Surrogate-model predictions

formula; symmetry; system; theory; result
4H-SiC; -; In_{C}–S_{C} center; ML-predicted HSE06; binding energy (positive if they attract) (between neutral defects) 1.8 eV
monoclinic HfO2; P21/c, no. 14; As_{Hf}–N_{i} center; surrogate HSE06; binding energy (positive if they attract) (As_Hf(-1) + N_i(-1) → As_Hf–N_i(-2)) 1 eV